Machine-learning estimates, not calculations

Crystal & Method & Remark & Work of separation [J/m²] \\
\hline
tetragonal Zr3Te(100) deposited on SiO2(001) (I-42d) & ML-estimated r²SCAN+rVV10 & this method failed a lab check: work of separation & 2.26 \\
chalcopyrite AgGaTe2(101) deposited on tetragonal LuVO4(100) & ML-estimated r²SCAN+rVV10 & - & 0.3 \\
trigonal Ta2C(0001) deposited on TaN(11-20) (P-62m) & ML-estimated r²SCAN+rVV10 & - & 4.73 \\
Fm-3m Al(100) on I41/amd Sn(100) & ML-estimated r²SCAN+rVV10 & - & 1.27 \\
Pnma SrRuO3(010) on Pm-3m Ba3SnO(110) & ML-estimated r²SCAN+rVV10 & - & 1.92 \\
tetragonal CoPt(001) deposited on oP10-CrB4(001) & ML-estimated r²SCAN+rVV10 & - & 4.64 \\
fcc Ag(100) deposited on chalcopyrite AgAlTe2(101) & ML-estimated r²SCAN+rVV10 & this method failed a lab check: work of separation & 1.1 \\
MAX-phase Ti2GaN(0001) deposited on cubic Si(111) & ML-estimated r²SCAN+rVV10 & this method failed a lab check: work of separation & 4.08 \\